Surrogate-model predictions for materials that may not exist (not first-principles results):

At the ML-r2SCAN+U level, Ni₅(AsO₄)₄ (P1̄, triclinic) shows a splitting between the lowest CB and the next like-spin CB of 0.05 eV. According to ML-r2SCAN+U+rVV10, CsRbMnBr₄ (P2₁/m, monoclinic) has a splitting between the lowest CB and the next like-spin CB of 0.35 eV. According to ML-r2SCAN+U, NaBaCrF₆ (P312, trigonal) has a splitting between the lowest CB and the next like-spin CB of 0.02 eV. At the ML-DFT-r2SCAN level, SrCd₂(VO₄)₂ (R3̄m, rhombohedral) shows a splitting between the lowest CB and the next like-spin CB of 0.03 eV.